Estimated by a model fitted to DFT

We ran estimated HSE06 on Ga substituting for As paired with Br occupying one As site at nearest-neighbour distance in zinc-blende GaAs and found that its fixed-charge binding energy for Br_As(+2) + Ga_As(0) → Br_As–Ga_As(+2) is 0.25 eV.